Properties predicted by machine learning for known or invented materials.

| crystal | symmetry | functional | permittivity at 633 nm (ε1) |
|---|---|---|---|
| BaRuIr5 | P4/mmm | ML-DFT (r2SCAN) | -11.3 |
| La2MgIn3 | Fmmm, no. 69 | ML-DFT (r2SCAN) | -0.7 |
| Mn4Au5 | I4/mmm | ML-DFT (r2SCAN) | -3.0 |
| NaAl2TlPtAu2 | P63/mmc, no. 194 | ML-DFT (r2SCAN) | -8.5 |
| YScRu2 | Fm-3m, no. 225 | ML-DFT (r2SCAN) | 0.9 |
| Pd8Au7In3 | Cmmm, no. 65 | ML-DFT (r2SCAN) | -7.8 |
| ZrTiGaP | P-6m2, no. 187 | ML-DFT (r2SCAN) | 4.1 |
| InAlN | F-43m, no. 216 | ML-DFT (r2SCAN) | -1.3 |
| YLu3NiGe8Rh3 | P2, no. 3 | ML-DFT (r2SCAN) | 3.6 |
| Zr6Al6Zn4IrPd | P-62m, no. 189 | ML-DFT (r2SCAN) | 2.2 |
| Y2SiCuC | P21/m, no. 11 | ML-DFT (r2SCAN) | 2.3 |
| SrAg2Cu5 | Immm | ML-DFT (r2SCAN) | -13.3 |
| HfTa4FeSi5 | Cmmm, no. 65 | ML-DFT (r2SCAN) | 2.3 |
| CuLa4S8 | F-43m, no. 216 | ML-DFT (r2SCAN) | 4.9 |
| HfTiCoNi | F-43m, no. 216 | ML-DFT (r2SCAN) | 1.7 |
| Rh4PdPt2 | R-3m, no. 166 | ML-DFT (r2SCAN) | -32.1 |
| TaNbVRu | F-43m | ML-DFT (r2SCAN) | -0.4 |
| NiPtCu | Imm2, no. 44 | ML-DFT (r2SCAN) | -12.9 |
| MgRhPtGe | I-4m2 | ML-DFT (r2SCAN) | 1.5 |
| Y4ErMg2Sc3Ta6As16 | Imma, no. 74 | ML-DFT (r2SCAN) | 6.9 |
| In4PbBi3 | I4/mcm, no. 140 | ML-r2SCAN+rVV10 | -29.9 |
| Zr2Sc20Ta3Zn25 | P1, no. 1 | ML-DFT (r2SCAN) | 1.3 |
| Pa2TaSi | Fm-3m, no. 225 | ML-DFT (r2SCAN) | -3.5 |
| Mg3PtTl2 | P4/mmm, no. 123 | ML-DFT (r2SCAN) | -23.9 |